Surrogate-model predictions for real and hypothetical materials (not calculations)

compound  symmetry  method  remark  result
c-BN(001)/PtCoO2 interface  -  ML-r2SCAN with HSE06 band edges  this method failed a lab check  Schottky barrier height for electrons 4.4 eV
interface of Ge with Si1−xGex (x = 0.21875) on a (110) GaAs substrate  -  ML-HSE06 with spin–orbit coupling  this method failed a lab check  valence-band edge of Ge above that of Si0.78125Ge0.21875 0.5 eV
orthorhombic As5O12  Pbcn  ML-r2SCAN+U, with HSE06's ε∞  -  static dielectric constant κ 12
ML antimonene/Ag(111) interface  -  ML-r2SCAN+rVV10  -  W_ad (unrelaxed) 0.9 J/m2